Ca3Li3AsP2 (space group P-62m)
functional: ML-DFT (r2SCAN)
modulus of elasticity in shear: 44.0 GPa

Mg2Ge3O8 (space group P4332), at 300 K
functional: ML-DFT (r2SCAN)
kL (no isotope scattering): 13.3 W m-1 K-1

Mg4Zn2In6Te15 (space group Cc), (010)-oriented surface
functional: ML-BEEF-vdW, on RPBE's structures
N adsorption energy (BEEF-vdW): 1.62 eV

Ca5MgTe6 (space group C2/m), H interstitial (H_{i}), in the growth that favours it most
functional: ML-r2SCAN+rVV10 with HSE06 band edges
remark: further charges may be stable
formation energy ΔEf with the Fermi level at the center of the bandgap: 2.01 eV

GeB2O4 (space group Ama2), (122)-oriented surface
functional: ML-DFT (r2SCAN)
valence band maximum below the vacuum level: 6.72 eV

Au3SbS3 (space group R3c)
functional: ML-hybrid DFT (HSE06)
high-frequency relative permittivity: 8.8

Hf4MgB2 (space group Cmcm), (023)-oriented surface
functional: ML-DFT (r2SCAN)
γ_surf: 1.94 J/m2

Er5Ge3C (space group P-1)
functional: ML-DFT (r2SCAN)
modulus of elasticity in shear: 49.0 GPa

amorphous Sn69Si15Ga8Zn8 oxide
functional: ML-r2SCAN+rVV10
remark: a learned potential made the glass
mass per unit volume: 5.80 g/cm^3

TbLuO3 (space group Pnma), (100)-oriented surface, from the bulk band edges
functional: ML-DFT (r2SCAN)
remark: 4f levels left out
valence band maximum below the vacuum level: 5.81 eV

TlLuW2O8 (space group C2/c), (100)-oriented surface
functional: ML-DFT (r2SCAN)
valence band maximum below the vacuum level: 6.23 eV

Ti0.4B0.36Si0.24O1.82 glass
functional: ML-DFT (r2SCAN)
remark: a learned potential made the glass
formation energy per atom: -2.84 eV/atom